Estimates, from a fitted model

# ML-estimated bulk modulus K [GPa]
Ag$_{3}$Hf is 117
CaBiBrO2 is 44.8
Cs2Se2Zn is 18.6
WGa$_{2}$ is 160
F is 4.01
Sb$_{2}$TeBr is 32.8
FeMo is 246
Al3PrS6 is 56
TiO$_{0.08}$S$_{1.92}$ is 45.8
CeSb$_{12}$Ir$_{4}$ is 105
Ni$_{2}$Mo$_{3}$C$_{0.74}$N$_{0.26}$ (P4$_{1}$32) is 328
BiC$_{2}$O$_{3}$F$_{2}$ is 23.4
Pr$_{0.95}$La$_{0.05}$ is 29.2
EuIr$_{0.8}$Os$_{0.2}$Ge$_{3}$ is 97
GeAs$_{3}$ is 45.8
CeLiS$_{2}$ (R$\bar{3}$m) is 56